Machine-learning estimates for real and hypothetical materials.

Barium vacancy diffusion in BaCu₂O₃ [Cmmm] (ion charge: 2, path: the easiest) was studied in ML-r²SCAN on a learned potential's paths, where its diffusion energy barrier equals 2.3 eV.

Within ML-r²SCAN+rVV10 with HSE06 band edges, Cr(110) on LaScO3(001) (orthorhombic perovskite structure) is found to have an n-type barrier height of 1.4 eV.

Within ML-r²SCAN+rVV10, RbLiThTe₃ [Cmcm] is found to have a Tr(κL)/3 of the isotopically pure material at room temperature (BTE, r2SCAN functional) of 1.2 W/(m K).

Within ML-r²SCAN+rVV10, Cd2BrCl3 [Pm] is found to have a hole effective mass mp* of 1.9 mₑ.